Estimated by a model fitted to DFT

## Pa-3 PdSb2(111) on P63/mmc BN(0001)
ML-estimated r²SCAN+rVV10 results
remark: this method failed a lab check: work of separation
work of separation: 0.37 J/m²

## hexagonal NbN(10-10) covered by Fe₃C(110)
ML-estimated r²SCAN+rVV10 results
work of separation: 2.86 J/m²

## Ba₂BiSbO₆(01-12) covered by cubic TaN(100)
ML-estimated r²SCAN+rVV10 results
remark: this method failed a lab check: work of separation
work of separation: 1.09 J/m²

## monoclinic BiVO₄(11-1) covered by NiSi₂(111)
ML-estimated r²SCAN+rVV10 results
remark: this method failed a lab check: work of separation
work of separation: 1.13 J/m²

## Nb₅Si₃(100) covered by Ru₅Si₃(010)
ML-estimated r²SCAN+rVV10 results
work of separation: 4.35 J/m²

## RbLaO₂(0001) covered by Lu₂Si₂O₇(110)
ML-estimated r²SCAN+rVV10 results
work of separation: 0.27 J/m²

## AgMg(110) on Ga-ended Ti2GaC(0001) (211 MAX structure)
ML-estimated r²SCAN+rVV10 results
remark: this method has passed no lab check, and failed one on pairs that react
work of separation: 2.15 J/m²

## cubic C(110) covered by RbBr(100)
ML-estimated r²SCAN+rVV10 results
work of separation: 0.36 J/m²